Approximate values from a learned model for possibly hypothetical materials (not first-principles results).

crystal, space group, system, theory, remark, result
Tl2UMnTe4, "P2/m, No. 10", -, ML-r2SCAN+rVV10, -, predicted band gap 0.00 eV
YZrN2, "R-3m, No. 166", (10-17)-oriented surface, ML-r2SCAN+rVV10, -, surface energy σ 2.09 J m⁻²
CdZnSi2P4, "I-4, No. 82", Co_i, "an ML model of the study of a defect (r2SCAN, against HSE06's band edges)", further charges may be stable, "defect formation energy E_f (E_F at midgap, most favorable chemical potentials) 2.47 eV"
Sc2CS, "Fd-3m, No. 227", -, ML-r²SCAN, -, shear modulus 100 GPa
Ru4InSb2, I4/mcm, -, ML-r²SCAN, -, predicted band gap 0.00 eV
Mo(110)–BaO-terminated cubic perovskite-structured BaZrO3(001) interface, -, -, ML-r2SCAN+rVV10 with HSE06 band edges, -, n-type Schottky barrier height 1.01 eV
calcium bromide, "P-3m1, No. 164", -, ML-r2SCAN+rVV10, -, predicted band gap 5.04 eV
"junction between BaxSr1−xTiO3 (x = 0.5) and K0.5Ag0.5Ta0.5Nb0.5O3, (001) orientation, at the in-plane lattice constant of NaTaO3", -, -, an ML model of a dielectric-dependent hybrid + spin-orbit coupling, this method failed a lab check, hole barrier from the first layer into the second layer -0.10 eV
Na3PaGe2Te6, "C2/m, No. 12", -, ML-r²SCAN, -, formation enthalpy -0.78 eV atom⁻¹
a-C32Si30B21H17 (density 1.775 g/cm³), -, -, ML-r2SCAN+rVV10, a learned potential made the glass, Young's modulus E 97 GPa
AgScO2(0001) (R-3m)/HfZrO4(10-2) (P21) [ferroelectric hafnia (210)] interface, -, -, ML-r2SCAN+rVV10, this method failed a lab check, work of separation (WoS) 1.45 J m⁻²
CsInP2Se7, "C2, No. 5", -, ML-r2SCAN+rVV10, -, average electron effective mass 0.74 m₀
crystalline Mo3Ta/HfSiO4 interface, -, -, ML-r²SCAN, a learned potential made the glass; this method failed a lab check, effective workfunction Φ_eff 4.22 eV
Fm-3m KBr(100) on P3221 SiO2(10-10), -, -, ML-r2SCAN+rVV10 with HSE06 band edges, -, hole barrier from the film into the substrate 1.77 eV
Zn2Ti3O8, P4332, -, ML-r2SCAN0, without LO-TO splitting, ω_max(Γ) 781 1/cm
MgS(100) (Fm-3m) covered by Ti5Al2C3(0001) (R-3m), -, -, ML-r2SCAN+rVV10 with HSE06 band edges, this method failed a lab check, n-type Schottky barrier height 0.09 eV